These calculated values have been blurred a little, so none is exact

diamond cubic Si (Fd-3m), In_Si-V_Si pair by approximate HSE06 -> charge-conserving binding energy for In_Si(-1) + v_Si(0) → In_Si–v_Si(-1) 2.1 eV
Hf0.5Zr0.5O2 in hafnia's polar orthorhombic form, with Hf and Zr in alternate (001) planes, first-neighbour pair formed by a single W atom replacing Hf and one Al atom in place of a host Hf atom by approximate HSE06 (remark: some electrons of Al_Hf–W_Hf(-4) may be the host's own; Al_Hf–W_Hf(-4) may not be converged; some electrons of W_Hf(-3) may be the host's own) -> binding energy associated with Al_Hf(-1) + W_Hf(-3) → Al_Hf–W_Hf(-4) -0.33 eV
α-Al2O3 (R-3c), Ca_Al-N_O pair by approximate HSE06 -> energy lowering upon pairing, Ca_Al(-1) + N_O(-1) → Ca_Al–N_O(-2) -1.12 eV
baddeleyite-type HfO2, N_O substitutional defect immediately neighbouring substitutional Y on the Hf site by approximate HSE06 (remark: N_O(+5) may not be converged) -> binding energy (positive if they attract) (N_O(+5) + Y_Hf(-1) → N_O–Y_Hf(+4)) 1.54 eV
wurtzite GaN, In_Ga-In_Ga pair by approximate HSE06 -> binding energy with the Fermi level at the valence band's top 0 eV
wurtzite AlN, Y at an Al site paired with an extra, interstitial N atom by approximate HSE06 -> binding energy (positive if they attract) (Fermi level at the conduction band's bottom) 1.15 eV
β-Ga2O3, complex of S at a site normally held by O and Si at a site normally held by Ga at nearest-neighbour separation by approximate HSE06 -> binding energy at E_F = the conduction band's bottom -0.4 eV
rhombohedral LaAlO3, one Sr atom in place of a host La atom as a nearest neighbour of Sr substituting for La by approximate HSE06 (remark: the host may rearrange around Sr_La–Sr_La(+1)) -> binding energy (positive if they attract) (Fermi level at the valence band's top) 0.33 eV
monoclinic ZrO2 (P21/c), Al-on-Zr substitution and the Mg-on-Zr substitution on neighbouring sites by approximate HSE06 (remark: the host may rearrange around Al_Zr–Mg_Zr(0)) -> binding energy (positive if they attract) (between neutral defects) 1.3 eV
alpha-quartz SiO2, C on O's site next to interstitial Li by approximate HSE06 (remark: the host may rearrange around C_O–Li_i(+3); C_O–Li_i(+3) may not be converged) -> binding energy associated with C_O(+2) + Li_i(+1) → C_O–Li_i(+3) -1.66 eV